Estimates for ideal, clean interfaces

Calculations on orthorhombic BaBr2(001) covered by rhombohedral Ga2O3(0001) with ML-estimated r²SCAN+rVV10 yield a work of separation (WoS) of 1 J/m^2. Calculations on TiN(001)/MgB2(10−11) with ML-estimated r²SCAN+rVV10 (remark: this method has passed no lab check, and failed one on pairs that react) yield an interfacial cleavage energy of 2 J/m^2. With ML-estimated r²SCAN+rVV10, we obtain for cubic Cu3Au(110) covered by tetragonal TaP(001) a work of separation (WoS) of 4 J/m^2. With ML-estimated r²SCAN+rVV10, we obtain for hexagonal Tb(10-10) covered by bcc W(110) a work of separation (WoS) of 3.4 J/m^2. With ML-estimated r²SCAN+rVV10, we obtain for I4/mcm CuAl2(211) on Pm-3m MgPd(110) a work of separation (WoS) of 2.6 J/m^2. With ML-estimated r²SCAN+rVV10, we obtain for MAX-phase Ti2GaN(0001) covered by cubic Ti2C(111) a work of separation (WoS) of 5.8 J/m^2. With ML-estimated r²SCAN+rVV10, we obtain for C40 NbGe2(10-10) covered by cubic TiN(100) a work of separation (WoS) of 1.8 J/m^2. Calculations on Ga(010)/Li3PO4(010) with ML-estimated r²SCAN+rVV10 (remark: this method failed a lab check: a work of adhesion's change between two substrates) yield an interfacial cleavage energy of 0.4 J/m^2. With ML-estimated r²SCAN+rVV10, we obtain for A15 Nb3Te(110) covered by cubic TiRu(110) a work of separation (WoS) of 4.8 J/m^2. Calculations on β-BeO2H2(001) covered by β-Mo2N(101) with ML-estimated r²SCAN+rVV10 (remark: this method failed a lab check: work of separation) yield a work of separation (WoS) of 1 J/m^2. Calculations on tetragonal ZnSnAs2(110) covered by rhombohedral KPrS2(10-14) with ML-estimated r²SCAN+rVV10 yield a work of separation (WoS) of 0.5 J/m^2. With ML-estimated r²SCAN+rVV10, we obtain for trigonal BeF2(10-11) covered by trigonal Se(10-10) a work of separation (WoS) of 0.3 J/m^2.